Output of a DFT surrogate (not first-principles results)

Within an ML model of the study of adsorption in HSE06 (starting from r²SCAN's structures), a (104)-oriented surface of Ti3YPd4 in P4/mmm, #123 is found to have an E_ads(C) from HSE06 of 1.3 eV.

Within ML-r2SCAN meta-GGA, a (100)-oriented surface of KNbSiO5 in P2_1/c, #14 is found to have an E_ad of S using r²SCAN of 0.7 eV.

The (11-20) surface of Sc3MoMn8 in R3m was studied in ML-r2SCAN meta-GGA, where its ΔE_COOH* (r2SCAN) equals -2.8 eV.

Within an ML model of the study of adsorption in HSE06 (starting from r²SCAN's structures), a (110)-oriented surface of SrMoO4 in I4_1/a, #88 is found to have an E_ads(N) from HSE06 of 2.8 eV.